Estimates, from a fitted model

For each compound: ML-estimated atomic volume [Å³]; ML-estimated polycrystalline shear modulus [GPa]; ML-estimated Young modulus [GPa]; ML-estimated formation enthalpy [eV/atom]; ML-estimated nanoindentation hardness [GPa]
Ga2Ni3S2: 14.36 44.1 114 -0.56 4.09
C4SBr2O4F2: 16.87 4.92 12.3 -0.81 1.45
NaPbP3H3N3S6: 18.13 13.5 33.6 -0.49 2.00
Dy2PdBi2O8: 14.05 57 146 -2.18 7.3
MnGdPS (space group P4/nmm, #129): 20.3 31.8 81 -1.49 3.34
Mg2PrSb2: 28.8 30.9 76 -0.83 3.35
BH14Pb5N2O5: 12.55 9.2 23.7 -0.59 1.27
Ag3TePSCl10: 25.8 6.2 16.3 -0.61 0.84